Machine-learning estimates, not calculations

surrogate r2SCAN+rVV10 gives NbSe2(0001) (P6_3/mmc) on Ta2B(101) (I4/mcm) a work of separation of 2.56 J/m².

surrogate r2SCAN+rVV10 gives Cr5B3(112) (I4/mcm) on YSi2(001) (I4_1/amd) a work of separation of 3.61 J/m².